Estimated by a model fitted to DFT

surrogate r2SCAN+rVV10 run on Cu3Au-type VIr₃ (100)/kesterite-type Cu₂ZnGeTe₄ (001) (remark: this method failed a lab check: work of separation) finished: ideal work of separation = 3.5 J m⁻²
surrogate r2SCAN+rVV10 run on cubic MnS (100)/tetragonal Bi₂O₂Se (103) finished: ideal work of separation = 0.7 J m⁻²
surrogate r2SCAN+rVV10 run on P63mc AlN(11-20) on Cmce KO(111) finished: ideal work of separation = 0.4 J m⁻²
surrogate r2SCAN+rVV10 run on hexagonal BaAg₅ (112̄1)/hexagonal Nb₃S₄ (101̄0) finished: ideal work of separation = 1.4 J m⁻²